Task: estimate the ML-r2SCAN result for Nd5Cu5O13 (neodymium copper oxide) [P2/m, monoclinic].
Answer: square root of the mean-square Fermi velocity 4.48 ×10⁵ m/s

Task: estimate the ML-r2SCAN result for Sc4Ni5Ga intermetallic [P-6m2, hexagonal].
Answer: square root of the mean-square Fermi velocity 3.37 ×10⁵ m/s

Q: What does ML-r2SCAN give for BaSr2MgSc3Ru [Pc, monoclinic]?
A: The square root of the mean-square Fermi velocity is 2.07 ×10⁵ m/s.

Q: What does ML-r2SCAN give for TiCr3In7Ga4 intermetallic [I-42m, tetragonal]?
A: The square root of the mean-square Fermi velocity is 3.68 ×10⁵ m/s.

Task: estimate the ML-r2SCAN result for Ca2Co2In intermetallic [C2/c, monoclinic].
Answer: square root of the mean-square Fermi velocity 3.00 ×10⁵ m/s

Q: What does ML-r2SCAN give for Y6Mg6Zn4Co2Cu2Sn3 [R-3m, rhombohedral]?
A: The square root of the mean-square Fermi velocity is 3.22 ×10⁵ m/s.

Task: estimate the ML-r2SCAN result for Zr2CuAl4 intermetallic [Cmcm, orthorhombic].
Answer: square root of the mean-square Fermi velocity 3.84 ×10⁵ m/s

Q: What does ML-r2SCAN give for Ti2AgGe3 (titanium silver germanide) [Amm2, orthorhombic]?
A: The square root of the mean-square Fermi velocity is 3.42 ×10⁵ m/s.